# Machine-learning estimates for possibly hypothetical materials

crystal, space group, functional, remark, result
a-GeO2-Al2O3 (molar ratio 98.5:1.5), -, ML-r2SCAN+rVV10, a learned potential made the glass, Young's modulus of elasticity 44 GPa
"Sr0.5Pb0.5SnO3/Sr0.5Pb0.5HfO3 heterostructure, (001) orientation, at the in-plane lattice constant of SrTiO3", -, an ML model of a dielectric-dependent hybrid+SOC, this method failed a lab check, conduction-band edge of the second layer above that of the first layer 0.8 eV
Tl2MgTe2, Ibam, ML-DFT (r2SCAN), -, formation energy from the elements -0.6 eV atom⁻¹
Ca3Mg4Be8PbS16, Cm, "ML-r2SCAN+rVV10, averaged at 300 K", -, average effective mass of holes 1.2 m_0
single-layer WS2 with an amorphous Hf0.6Al0.4O1.8 overlayer, -, ML-r2SCAN with hybrid band edges, a learned potential made the glass; this method failed a lab check, ΔEc (barrier for electrons) 2.0 eV
Si5N11C5Bi11, Pmm2, ML-r2SCAN+rVV10, -, shear modulus 39 GPa
K2ZnSi2P4, P-4m2, ML-hybrid DFT (HSE06), -, predicted bandgap 0.8 eV
YZn3As3, P63/mmc, ML-DFT (r2SCAN), -, CBM effective mass 0.5 m_0
Co48B30Fe22 metallic glass, -, ML-DFT (r2SCAN), a learned potential made the glass, density 7.8 g/cm3
Ni4Nb2O9, P-3c1, ML-r2SCAN+U and HSE06, -, εs 14
a-Se56Sb23S21, -, ML-hybrid DFT (HSE06), a learned potential made the glass, predicted bandgap energy with band tails omitted 1.6 eV
K2CdF4, Pnma, ML-hybrid DFT (HSE06), -, optical dielectric constant 2.0